cubic InTe(110) on hexagonal CdS(10-10) was studied in ML-r2SCAN+rVV10 with HSE06 band edges (remark: this method failed a lab check), where its barrier height Φ$_{Bn}$ equals 0.43 eV.